ML estimates for known or invented materials (not calculations).

Compound	Space group	Theory	Remark	Estimated Eg [eV]
CsRbSr2Bi2	P4mm	ML-HSE06	-	1.3
Er(OH)2Cl	P21/m	ML-GW (G0W0 from r2SCAN)	4f levels left out	7.7
ZnSCl2	C2	ML-DD-RSH-CAM with spin-orbit coupling	-	5.9
orthorhombic TlYF4	Pnma	ML-HSE06	-	4.9
hexagonal CsBC8	P-62m	ML-HSE06	-	0.1
orthorhombic Cd3Be2TeSe4	Imm2	ML-DD-r2SCANH with spin-orbit coupling	-	2.1
cubic Rb2NaLuCl6	Fm-3m	ML-HSE06	-	6.6
ZnCu5GeB3TeS9	P1	ML-G0W0 with spin-orbit coupling	-	1.9
monoclinic TlMg2V3O10	P2_1/m	ML-HSE06	-	4.1
tetragonal Rh6Pd2Ca6Te	P-4m2	ML-HSE06	-	0.0
orthorhombic Fr2Mn3O4	Ibam	ML-HSE06	-	2.4
Ca3Te2Se	P3m1	ML-HSE06	-	3.0